Predictions of a model fitted to DFT for possibly hypothetical materials (not first-principles results)

Li4SnGeO6 [Pc] | ML-DFT-r2SCAN (remark: without LO-TO splitting) | highest optical phonon frequency at Γ: 756 cm^-1
Hf₆Ti₂Mo₃WO₂₈ [P3m1] | ML-DFT-r2SCAN (remark: without LO-TO splitting) | highest optical phonon frequency at Γ: 1002 cm^-1
Ag₂GeTeS₂ [Imm2] | ML-r2SCAN+rVV10 (remark: without LO-TO splitting) | highest optical phonon frequency at Γ: 389 cm^-1
GeSi₂N₂ [Cmc2₁] | ML-DFT-r2SCAN (remark: without LO-TO splitting) | highest optical phonon frequency at Γ: 928 cm^-1
ReOsGaAl₂Ge [C2] | ML-HSEsol (remark: without LO-TO splitting) | highest optical phonon frequency at Γ: 425 cm^-1
Sr₂Y₂CrW₃O₁₅ [C2/m] | ML-DFT-r2SCAN (remark: without LO-TO splitting) | highest optical phonon frequency at Γ: 879 cm^-1
Mg₆CrSe₈ [Fm3̄m] | ML-DFT-r2SCAN (remark: without LO-TO splitting) | highest optical phonon frequency at Γ: 280 cm^-1
AgCuSb₂Te₂S₂ [Imm2] | ML-DFT-r2SCAN (remark: without LO-TO splitting) | highest optical phonon frequency at Γ: 267 cm^-1
Hf2BTe [P63/mmc] | ML-r2SCAN+rVV10 (remark: without LO-TO splitting) | highest optical phonon frequency at Γ: 564 cm^-1
Sr₃Te₄PbO₁₂ [C2/m] | ML-r2SCAN+rVV10 (remark: without LO-TO splitting) | highest optical phonon frequency at Γ: 798 cm^-1
BeMn2F6 [I41/acd] | ML-r2SCAN+U (remark: without LO-TO splitting) | highest optical phonon frequency at Γ: 789 cm^-1
SnGe₂Si [I4̄2d] | ML-DFT-r2SCAN (remark: without LO-TO splitting) | highest optical phonon frequency at Γ: 392 cm^-1
TaCr₃Au₄S₉ [P4₂nm] | ML-B3LYP (remark: without LO-TO splitting) | highest optical phonon frequency at Γ: 437 cm^-1
YPtO₄ [Pnc2] | ML-DFT-r2SCAN (remark: without LO-TO splitting) | highest optical phonon frequency at Γ: 690 cm^-1
SrTe₄O₉ [P321] | ML-DFT-HSE06 (remark: without LO-TO splitting) | highest optical phonon frequency at Γ: 829 cm^-1
Ca₂U₃VO₁₀ [P1] | ML-r2SCAN+U (remark: without LO-TO splitting) | highest optical phonon frequency at Γ: 653 cm^-1
Y₂Pt₂O₅ [P4₂/m] | ML-DFT-r2SCAN (remark: without LO-TO splitting) | highest optical phonon frequency at Γ: 642 cm^-1
Pd5ZnSe [P4/mmm] | ML-DFT-r2SCAN (remark: without LO-TO splitting) | highest optical phonon frequency at Γ: 232 cm^-1
Sr₃V₇O₄F₂₃ [P3₁] | ML-r2SCAN+U (remark: without LO-TO splitting) | highest optical phonon frequency at Γ: 883 cm^-1
Cu₂CoSiS₄ [Pmn2₁] | ML-r2SCAN+rVV10 (remark: without LO-TO splitting) | highest optical phonon frequency at Γ: 519 cm^-1
Ti₃Be₄SiN₈ [C2] | ML-DFT-r2SCAN (remark: without LO-TO splitting) | highest optical phonon frequency at Γ: 895 cm^-1
Zn₁₆Sn₁₅TeO₄₈ [R3] | ML-DFT-r2SCAN (remark: without LO-TO splitting) | highest optical phonon frequency at Γ: 689 cm^-1
K₂CaNi [P1̄] | ML-r2SCAN+rVV10 (remark: without LO-TO splitting) | highest optical phonon frequency at Γ: 253 cm^-1
BaZnOSe [R3m] | ML-DFT-r2SCAN (remark: without LO-TO splitting) | highest optical phonon frequency at Γ: 561 cm^-1
YV6Ge6 [P6/mmm] | ML-DFT-r2SCAN (remark: without LO-TO splitting) | highest optical phonon frequency at Γ: 373 cm^-1
Sr₃Si₄P₆ [P2₁/m] | ML-r2SCAN+rVV10 (remark: without LO-TO splitting) | highest optical phonon frequency at Γ: 519 cm^-1
NaAlTi2O6 [Pmc21] | ML-PBE0 (remark: without LO-TO splitting) | highest optical phonon frequency at Γ: 867 cm^-1
HgW4S8 [Amm2] | ML-r2SCAN+rVV10 (remark: without LO-TO splitting) | highest optical phonon frequency at Γ: 446 cm^-1
CoGaAlO₄ [P4₁22] | ML-r2SCAN+U (remark: without LO-TO splitting) | highest optical phonon frequency at Γ: 750 cm^-1
LiYSi₇RuW₃ [P4mm] | ML-DFT-r2SCAN (remark: without LO-TO splitting) | highest optical phonon frequency at Γ: 467 cm^-1
Y₂CaZrO₆ [P2₁/c] | ML-r2SCANh (remark: without LO-TO splitting) | highest optical phonon frequency at Γ: 689 cm^-1
hexagonal elpasolite Cs₂NaCrF₆ | ML-r2SCAN+U (remark: without LO-TO splitting) | highest optical phonon frequency at Γ: 550 cm^-1